# Predictions of a model fitted to DFT for real and hypothetical materials (not calculations)

At the ML-r²SCAN+U level, B$_{2}$O$_{7}$Ti$_{2}$ (space group Fd-3m) shows a ΔE$_{f}$ of -2.84 eV atom⁻¹.
At the ML-r²SCAN+rVV10 level, (AlH$_{4}$)$_{2}$Nd$_{2}$(CO$_{3}$)(C$_{2}$O$_{4}$)$_{3}$·2H$_{2}$O (space group P-1) shows a ΔE$_{f}$ of -1.64 eV atom⁻¹.
At the ML-r²SCAN+U level, Cu$_{3}$Ni$_{4}$O$_{7}$ (space group P1) shows a ΔE$_{f}$ of -1.01 eV atom⁻¹.
At the ML-r²SCAN level, B$_{5}$BrCaO$_{9}$Zn (space group P-1) shows a ΔE$_{f}$ of -2.55 eV atom⁻¹.